Every entry in this file is a machine-learned estimate of what the listed functional would return, not a calculated or measured result. Some random noise has been added.

[ML-r²SCAN+rVV10] The relaxed work of separation (impurity left on the energetically preferred surface) for Ag(111)/SiO₂(101) (α-cristobalite type) with a sheet density of 9.8e14 H atoms per cm² between film and substrate (remark: this method failed a lab check: a work of adhesion's change between two substrates) is 0.53 J/m2.
The short answer is that the ML-r²SCAN+rVV10 work of adhesion (energy per area to part the interface into relaxed surfaces, leaving the impurity where the energy is lower) for an overlayer of Rh(111) on zabuyelite-type Li₂CO₃(001) with N at 13.3 atoms per nm² at the buried interface (remark: this method failed a lab check: a work of adhesion's change between two substrates) is 0.3 J/m2.
System: a film of TiN(001) on anti-CdI2-type Ta₂C(01-12) with B at 13.3 atoms per nm² at the interface (remark: not checked against measurements); functional: ML-r²SCAN; film-substrate work of separation (including relaxation, with the impurity remaining on the surface where it is more stable): about 1.9 J/m2.
For a system consisting of TaN-terminated ε-Fe2N-type Ta₂N(-12-11) covered first with 1.12 ML of F and then with Ca(111) (remark: this method has passed no lab check, and failed one on pairs that react), the ML-r²SCAN+rVV10 relaxed work of separation (impurity left on the energetically preferred surface) is about 1.64 J/m2.
Question: For Ti(0001) on FeB-type TiB(210) with an amount of B equivalent to 0.19 ML between them (remark: this method has passed no lab check, and failed one on pairs that react), what is the separation energy per unit area (after relaxation, impurity kept on the side that minimizes the energy) in ML-r²SCAN+rVV10? Answer: 4.8 J/m2.
What does ML-r²SCAN+rVV10 give for the work of separation (relaxed separated slabs minus the joined interface, per unit area, with the impurity on its preferred side) of In(101) bonded to CrB-type VB(111) with 4.6e14 Ti atoms per square centimetre in between (remark: this method has passed no lab check, and failed one on pairs that react)? about 2.5 J/m2.
If ML-r²SCAN+rVV10 is used for the Sb(0001)-on-MnP-type NiSi(011) interface carrying C at a dose of 6.0e14 cm^-2 (remark: this method has passed no lab check, and failed one on pairs that react), the resulting work of separation (relaxed, with the impurity staying on whichever surface gives the lower energy) is 0.35 J/m2.
With ML-r²SCAN+rVV10, the relaxed adhesion energy (work per area to split the interface, minimized over which surface keeps the impurity) for the Y(0001)/β-YF3-type YF₃(010) interface after the addition of 1.8 atoms/nm² of F (remark: this method failed a lab check: a work of adhesion's change between two substrates) is 0.91 J/m2.
Checked the ML-r²SCAN+rVV10 relaxed separation work (lower of the values for leaving the impurity on the film or on the substrate) for In(101) deposited over 0.38 ML of O on HfO₂(100) (polar orthorhombic hafnia type) (remark: this method failed a lab check: a work of adhesion's change between two substrates) and got 1.7 J/m2.
At the ML-r²SCAN level, the film-substrate work of separation (including relaxation, with the impurity remaining on the surface where it is more stable) for the Sn(100)/molybdenum disilicide-type WSi₂(001) boundary decorated with a sheet density of 8.8e14 B atoms per cm² (remark: not checked against measurements) is 1.0 J/m2.
The ML-r²SCAN prediction for the impurity-modified work of separation of the Bi(0001)/B-terminated aluminium diboride-type HfB₂(0001) junction incorporating 10.9 H atoms per square nanometre (remark: not checked against measurements) is about 0.20 J/m2.
For the work of separation (relaxed, with the impurity staying on whichever surface gives the lower energy) for SiO₂(0001) (quartz type) coated with Ag(001), with B at 2/3 monolayer coverage at the boundary (remark: this method failed a lab check: a work of adhesion's change between two substrates), the ML-r²SCAN+rVV10 value is 0.5 J/m2.
Q: What is the ML-r²SCAN+rVV10 relaxed work of separation (impurity left on the energetically preferred surface) for Mo(110) bonded to ζ-Fe2N-type Mo₂C(101) with Ti impurities at 1.3e15 cm⁻² in between (remark: this method has passed no lab check, and failed one on pairs that react)? A: 5.0 J/m2.
ML-r²SCAN+rVV10 | Ti(0001) deposited over C at 8.0 atoms per nm² on β-YF3-type YF₃(001) (remark: this method failed a lab check: a work of adhesion's change between two substrates) | film-substrate work of separation (including relaxation, with the impurity remaining on the surface where it is more stable) | about 1.69 J/m2
We report the ML-r²SCAN+rVV10 interfacial work of separation (both surfaces relaxed, impurity retained by the one that binds it more strongly) for NiAl(110) bonded to rock salt-type VC(001) with Cl at 5.2 atoms per nm² in between (remark: this method has passed no lab check, and failed one on pairs that react) as 0.6 J/m2.
For α-MoB-type MoB(110) covered first with S at 12.5 atoms per nm² and then with Ag(111) (remark: not checked against measurements), ML-r²SCAN gives the film-substrate work of separation (including relaxation, with the impurity remaining on the surface where it is more stable) as about 0.3 J/m2.
